Formula  Space group  Case  Theory  Remark  ε(0/−) − Ev [eV]
YSc2In3Se6  C2/m  Mg on Y's site  ML-r2SCAN+rVV10 with HSE06 band edges  further charges may be stable  0.00
Cu6Hg3As4S12  R3  Li on Hg's site  ML-HSE06 hybrid DFT  further charges may be stable  0.05
hexagonal BeO  P63mc  Li on the Be site  ML-DD-RSH-CAM  further charges may be stable  2.38
rhombohedral SrCN2  R-3m  Li on the Sr site  ML-r2SCAN with HSE06 band edges  further charges may be stable  1.06
orthorhombic CH4N2S  Pnma  N antisite on the H site  ML-HSE06 hybrid DFT  further charges may be stable  3.57
BeGaAsTe  Pmm2  Te on Be's site  ML-r2SCAN+rVV10 with HSE06 band edges  further charges may be stable  1.04
tetragonal KHF2  I4/mcm  F self-interstitial  ML-HSE06 hybrid DFT  further charges may be stable  3.02
tetragonal Ca3Sb7F27  P42/nmc  missing F atom  ML-HSE06 hybrid DFT  further charges may be stable  4.38
Ti3HfO8  C222  Sc on Ti's site  ML-r2SCAN with HSE06 band edges  further charges may be stable  0.73
orthorhombic GeSe2  Pbcn  As on the Se site  ML-r2SCAN with HSE06 band edges  further charges may be stable  1.23
orthorhombic Ca2GeS4  Pnma  Ge self-interstitial  ML-HSE06 hybrid DFT  further charges may be stable  2.86
orthorhombic BeZnTe2  Pmn21  Li on the Be site  ML-HSE06 hybrid DFT  further charges may be stable  0.03